The neutral zinc vacancy in MnZnSrSe3 (#63) (at the Zn-rich extreme) was studied in ML-r²SCAN, where its ΔE_f equals 2.05 eV.
Within ML-r²SCAN, the neutral oxygen vacancy in Ru4CdPb3O14 (#53) (at the O-rich extreme) is found to have a ΔE_f of 0.42 eV.